ML-r²SCAN+rVV10 predicts that melt-quenched amorphous Se$_{0.53}$Ge$_{0.35}$In$_{0.12}$ (remark: a learned potential made the glass) has an energy of formation of -0.24 eV per atom.
ML-r2SCAN gives Al1 As2 S1(110) (I$\bar{4}$2d, no. 122) a surface energy per unit area of 0.29 J/m2.
ML-HSE06 predicts that the (100) surface of Sr2MgAl2Si3O12 (P-1) (from the bulk band edges) has an IP of 8.35 eV.
ML-r2SCAN gives BaN2 (C2/m) an electronic part of the relative permittivity at the r²SCAN level of 8.3.
ML-HSE06 on a learned potential's paths gives barium vacancy diffusion in Ba1 S6 U1 Zr1 (P$\bar{3}$1c, no. 163) (ion charge: 1, path: the easiest) an activation barrier for hopping of 1.33 eV.
ML-r²SCAN+rVV10 predicts that melt-quenched amorphous In$_{0.62}$Ti$_{0.28}$Ga$_{0.1}$O$_{1.64}$ (remark: a learned potential made the glass) has a mass per unit volume of 5.99 g cm⁻³.
ML-r²SCAN+rVV10 gives melt-quenched amorphous silicon yttrium boron oxynitride (Si$_{0.58}$Y$_{0.39}$B$_{0.03}$O$_{0.99}$N$_{0.533}$) (remark: a learned potential made the glass) an energy of formation of -2.62 eV per atom.
ML-r²SCAN+rVV10 gives Mg2 Na3 S6 U1(11$\bar{3}$) (C2/m, no. 12) (from the bulk band edges) an IP of 5.04 eV.
an ML model of a dielectric-dependent hybrid with spin–orbit coupling predicts that the junction between β-(Al$_{0.75}$In$_{0.25}$)$_{2}$O$_{3}$ and β-Al$_{0.75}$In$_{0.5}$Ga$_{0.75}$O$_{3}$, coherently strained to ($\bar{2}$01)-oriented β-Al$_{0.75}$In$_{0.25}$GaO$_{3}$ (remark: this method failed a lab check) has a valence band step from β-Al$_{0.75}$In$_{0.5}$Ga$_{0.75}$O$_{3}$ to β-Al$_{1.5}$In$_{0.5}$O$_{3}$ of -0.35 eV.
ML-r²SCAN+rVV10 predicts that the Hf(0001)–single-layer antimonene interface has an unrelaxed W$_{sep}$ of 1.93 J/m2.
ML-HSE06 predicts that a niobium-for-aluminum substitution (Nb$_\text{Al}$) in ordered In$_{0.5}$Al$_{0.5}$Sb (I$\bar{4}$2d, no. 122) (remark: further charges may be stable) has an ε(0/-) − E$_{v}$ of 1.04 eV.
ML-r2SCAN predicts that the (10-11) surface of ScTi3N5 (P3m1) has a r2SCAN-calculated hydrogen adsorption energy ΔE_H of -0.97 eV.